Predictions of a model fitted to DFT for materials that may not exist (not first-principles results).

## YEr3Co3Ag2Ge5 (I4/mmm), (101) surface
ML-r2SCAN meta-GGA results
surface energy: 1.42 J/m^2

## GeAs2H4 (R-3m, no. 166), V_Ge^{0} center, Ge-rich
ML-r2SCAN+rVV10 results
E_form: 0.56 eV

## Zn4As2Se (Cmcm), (100) surface
ML-r2SCAN meta-GGA results
VBM depth below vacuum: 5.02 eV

## bismuth selenide (R-3m, no. 166), vacancy-mediated Se self-diffusion, ion charge: -2, path: the easiest
ML-HSE06 on a learned potential's paths results
E_mig: 1.11 eV